Output of a DFT surrogate (not calculations).

When the (001) surface of NaNiSF (space group Pnma) is calculated with ML-r2SCAN meta-GGA, the VBM depth below vacuum is 4.21 eV. We ran ML-r2SCAN meta-GGA on the (100) surface of ZrSi2O6 (space group C2/c) and found that its VBM depth below vacuum is 8.20 eV. We ran ML-DFT (PBEsol) on a (100) slab of PSb3O7 (space group P-1) and found that its VBM depth below vacuum is 5.98 eV. When a (10-14) slab of LiLaS2 (space group R-3m) is calculated with ML-r2SCAN meta-GGA, the VBM depth below vacuum is 5.18 eV. When the (10-14) surface of NaHoS2 (space group R-3m) is calculated with ML-r2SCAN+rVV10 (remark: 4f levels left out), the VBM depth below vacuum is 5.40 eV. We ran ML-r2SCAN+rVV10 on a (102) slab of ordered Mg0.25Hg0.25Zn0.5S (space group I-42m) and found that its VBM depth below vacuum is 6.32 eV. We ran ML-r2SCAN+rVV10 on a (0001) slab of Sm2O2S (space group P-3m1) (remark: 4f levels left out) and found that its VBM depth below vacuum is 5.46 eV. When the (11-22) surface of SrAs2O6 (space group P-31m) is calculated with ML-r2SCAN meta-GGA, the VBM depth below vacuum is 7.05 eV. We ran ML-r2SCAN meta-GGA on a (10-12) slab of MgZrN2 (space group P3m1) and found that its VBM depth below vacuum is 4.19 eV. We ran ML-r2SCAN+rVV10 on a (100) slab of GaTe3 (space group P-421m) and found that its VBM depth below vacuum is 5.18 eV. We ran ML-r2SCAN meta-GGA on a (100) slab of ZrSn2O6 (space group Pnnm) and found that its VBM depth below vacuum is 7.71 eV. When a (100) slab of CoGeAsO6 (space group C2/c) is calculated with ML-r2SCAN meta-GGA, the VBM depth below vacuum is 7.50 eV. We ran ML-r2SCAN+rVV10 on a (11-2) slab of K3PaCl7 (space group Cm) and found that its VBM depth below vacuum is 4.09 eV. We ran ML-r2SCAN+rVV10 on a (101) slab of Sr2ZnGe2O7 (space group P-421m) and found that its VBM depth below vacuum is 5.81 eV. We ran ML-r2SCAN meta-GGA on a (01-11) slab of SiO2 (space group R-3c) and found that its VBM depth below vacuum is 8.09 eV. We ran ML-r2SCAN+U on a (111) slab of CuS2O7 (space group C2/c) and found that its VBM depth below vacuum is 8.81 eV. When the (10-1) surface of LiAg4F7 (space group P1) is calculated with ML-r2SCAN meta-GGA, the VBM depth below vacuum is 7.02 eV. When a (0001) slab of TlYS2 (space group R-3m) is calculated with ML-r2SCAN+rVV10, the VBM depth below vacuum is 4.56 eV. When the (111) surface of CrAsO4 (space group I41md) is calculated with ML-r2SCAN meta-GGA, the VBM depth below vacuum is 6.46 eV. We ran ML-r2SCAN meta-GGA on the (001) surface of Cs2MnWO4 (space group Cm) and found that its VBM depth below vacuum is 1.82 eV. When a (010) slab of Ag2ZnSnS4 (space group P21) is calculated with ML-r2SCAN meta-GGA, the VBM depth below vacuum is 6.02 eV. We ran ML-r2SCAN meta-GGA on a (101) slab of ordered Cd0.4Zn0.6Se0.6S0.4 (space group Cmc21) and found that its VBM depth below vacuum is 6.15 eV. We ran ML-r2SCAN+rVV10 on a (130) slab of Fr2PdTe2 (space group Immm) and found that its VBM depth below vacuum is 3.38 eV. We ran ML-r2SCAN+rVV10 on a (001) slab of Na6InAs3 (space group P21/c) and found that its VBM depth below vacuum is 3.04 eV.